Ni4P2SiB [P21] by ML-GGA-PBEsol -> incompressibility 193 GPa
Bi3 Nb3 Os2 Sb11 Y12 [Cm] by ML-r²SCAN -> incompressibility 79 GPa
Sm2Ti6GaSnSb2 [Pm] by ML-GGA-PBEsol -> incompressibility 102 GPa
Ga3 H5 Li3 Sc5 [Imm2] by ML-GGA-PBEsol -> incompressibility 69 GPa
Mn4 Ni1 Pd3 [P4mm] by ML-r²SCAN -> incompressibility 138 GPa
Ni2F5 [C2/m] by ML-r²SCAN -> incompressibility 71 GPa
Zn7CdTe32As16 [P21/c] by ML-r2SCAN+rVV10 -> incompressibility 25 GPa
Na₃YCl₆ (sodium yttrium chloride) [R-3] by ML-r2SCAN+rVV10 -> incompressibility 24 GPa
Ag4 Ca2 In3 [P-3m1] by ML-r²SCAN -> incompressibility 58 GPa
O7 Ta2 W1 [P2₁/c] by ML-r2SCAN+rVV10 -> incompressibility 220 GPa
As4 La2 Ni1 Pd1 [C2/m] by ML-r2SCAN+rVV10 -> incompressibility 101 GPa
Cs2AgCl3 [Pnma] by ML-r2SCAN+rVV10 -> incompressibility 19 GPa